Pb(111) on Ta-ended Ta2AlC(0001) (211 MAX structure) by ML-r2SCAN+rVV10 (remark: this method failed a lab check) → interfacial cleavage energy 2.73 J/m^2
In0.4375Al0.5625As0.375P0.625/GaSb0.625As0.375 grown on InP(001) by ML-HSE06+SOC (remark: this method failed a lab check) → barrier height for electrons going from the first layer to the second layer -0.13 eV
YFe(AsO4)2 (I-4m2) by ML-r2SCAN+U (remark: without LO-TO splitting) → maximum zone-center phonon frequency (no LO-TO splitting) 917 1/cm
SbSF (Pnma) by ML-r2SCAN+rVV10 → bulk modulus K 31.0 GPa
orthorhombic Al4CO4(110) covered by cubic SrTl(111) by ML-r2SCAN+rVV10 with HSE06 band edges (remark: this method failed a lab check) → electron Schottky barrier 1.82 eV
Cd3Te2I2 (20-1) (C2) by ML-r2SCAN+rVV10 → ionization potential (IP) 5.90 eV
Cs2Na3CuSb2 (R-3m) by ML-r2SCAN+rVV10 → mh 1.03 m_0
BaMgPdF6 (Aea2) by ML-r²SCAN (remark: without LO-TO splitting) → maximum zone-center phonon frequency (no LO-TO splitting) 550 1/cm
amorphous aluminum silicon lanthanum oxynitride (Si/(Al+Si+La) = 0.36, La/(Al+Si+La) = 0.2, N/(N+O) = 0.5) by ML-r2SCAN with HSE06's shift (remark: a learned potential made the glass; this method failed a lab check) → estimated optical band gap Eg from the Tauc plot 4.48 eV
Fd-3m LaMg2(110) on R-3m LaCuO2(01-12) by ML-r2SCAN+rVV10 with HSE06 band edges (remark: this method failed a lab check) → electron Schottky barrier 0.80 eV
melt-quenched amorphous Ta69Hf19Se12 by ML-r2SCAN+rVV10 (remark: a learned potential made the glass) → formation energy per atom -0.08 eV atom⁻¹
two-layer GaTaSe by ML-r2SCAN+rVV10 (remark: this method failed a lab check) → reversible work of separation per unit interface area 0.416 J/m^2
monolayer WSSe (S side down) supported on PtTe by ML-r2SCAN+rVV10 → work of adhesion W_adh for rigid separation 0.33 J/m^2
In2Rh2O7 (Fd-3m) by ML-PBEsol → bulk modulus K 215 GPa
YNi on InAlAs2(001) by ML-r²SCAN → interfacial energy -1.12 J/m^2
Mg2Ge (Fm-3m), substitutional Y on the Mg site (Y_Mg), in the growth environment that most promotes this defect by ML-r2SCAN with HSE06 band edges (remark: further charges may be stable) → ΔHf (EF = E_VBM + Eg/2) 0.73 eV
Sn7RuO16 (Cm) by ML-r2SCANh → E_form -1.72 eV atom⁻¹
Cr2CdSiSe3S (Pmn21), (010) surface by ML-r²SCAN → E_surf 0.34 J/m^2
Na2SrPbCl6 (R3) by ML-r2SCAN+rVV10 → conduction-band effective mass 1.74 m_0
K4Ru2OF10 (101) (I4/mmm), from the bulk band edges by ML-r2SCAN+rVV10 → ionization potential (IP) 4.87 eV
amorphous Si71La17Al12 oxide by ML-HSE06 (remark: a learned potential made the glass) → estimated bandgap energy with band tails included 5.76 eV
cubic GaP(110)/cubic GaSb(111)A interface by ML-r2SCAN+rVV10 (remark: this method failed a lab check) → work of separation (WoS) 0.82 J/m^2
tetragonal ZrO2(001)/trigonal GeO2(10-11) heterojunction by ML-r2SCAN+rVV10 with HSE06 band edges → barrier height for holes going from the film to the substrate 0.57 eV
orthorhombic FeP2(010)/hexagonal WS2(0001) interface by ML-r2SCAN+rVV10 (remark: this method failed a lab check) → work of separation (WoS) 0.30 J/m^2
CsCaBr5 (Pnma) by ML-HSEsol → electronic part of the relative permittivity (εel) 3.40
Cu2O(O2) (P2/c) by ML-r2SCAN+U, with PBEsol+U's ε∞ → total (electronic + ionic) dielectric constant 21.9
amorphous Al54Si41Ti5 oxide by ML-r²SCAN (remark: a learned potential made the glass) → estimated bandgap energy with band tails included 3.30 eV
β-Al0.25In0.5Ga1.25O3/β-Ga0.75Al1.25O3 grown on β-Al1.25Ga0.75O3(001) by an ML model of a dielectric-dependent hybrid+SOC (remark: this method failed a lab check) → barrier height for holes going from the first layer to the second layer 0.51 eV
AlCoThO5 (Pbam) by ML-r²SCAN → E_form -2.92 eV atom⁻¹
LaScSb2Te3O3 (Pnma) by ML-r²SCAN → estimated VBM–CBM gap 0.70 eV
NiB on AlSb(001) by ML-r²SCAN → interfacial energy 0.64 J/m^2
AlSb0.25As0.75/AlP0.375As0.625 grown on AlAs0.36P0.64(001) by ML-HSE06+SOC (remark: this method failed a lab check) → barrier height for electrons going from the first layer to the second layer 0.05 eV